Rough figures, taken from calculations and perturbed at random.

When P-3m1 Tm2O2S(0001) on F-43m GaN(111)A (remark: 4f levels left out) is treated with approximate r²SCAN+rVV10 with HSE06 band edges, the Ec(film) - Ec(substrate) is about 1.15 eV.
Our approximate r²SCAN+rVV10 with HSE06 band edges estimate of the Ec(film) - Ec(substrate) for Cc Ga2S3(010) on I-42d MgSiAs2(110) is 0.8 eV.
Evaluating the Ec(film) - Ec(substrate) for the tetragonal HgCdTe2(001) [zincblende (100)]/tetragonal strontium hydride bromide (001) interface with approximate r²SCAN+rVV10 with HSE06 band edges gives about -2.16 eV.
Note on the trigonal CaCd2P2(0001)/wurtz-stannite copper zinc silicon sulfide (010) interface: Ec(film) - Ec(substrate) with approximate r²SCAN+rVV10 with HSE06 band edges is -0.4 eV.
The approximate r²SCAN+rVV10 with HSE06 band edges number for the Ec(film) - Ec(substrate) of the cubic aluminum arsenide (110)/monoclinic tantalum pentoxide (100) interface is 0.93 eV.
If you need the Ec(film) - Ec(substrate) for P-421m BaTe3(100) on F-43m AlP(110), approximate r²SCAN+rVV10 with HSE06 band edges gives about -0.3 eV.
The approximate r²SCAN+rVV10 with HSE06 band edges prediction for the Ec(film) - Ec(substrate) of the tetragonal tin dioxide (100)/cubic magnesium aluminate (110) interface is about -5.41 eV.
The approximate r²SCAN+rVV10 with HSE06 band edges functional places the Ec(film) - Ec(substrate) for the trigonal CaMg2Sb2(0001)/tetragonal cadmium silicon arsenide (110) interface at about 0.30 eV.
The approximate r²SCAN+rVV10 with HSE06 band edges Ec(film) - Ec(substrate) for the tetragonal Ba2OTe(001)/tetragonal Ga2AsP(001) [zincblende (100)] interface is about 0.5 eV.
Entry for the rock-salt magnesium oxide (100)/cubic indium phosphide (100) interface: approximate r²SCAN+rVV10 with HSE06 band edges Ec(film) - Ec(substrate) = about 3.30 eV.
What does approximate r²SCAN+rVV10 with HSE06 band edges give for the Ec(film) - Ec(substrate) of the monoclinic titanium trisulfide (001)/hafnium oxide (001) [Pbca] interface? about -2.08 eV.
Result for the tetragonal zinc phosphide (101)/rhombohedral bismuth telluride (0001) interface, approximate r²SCAN+rVV10 with HSE06 band edges level, Ec(film) - Ec(substrate): 0.9 eV.
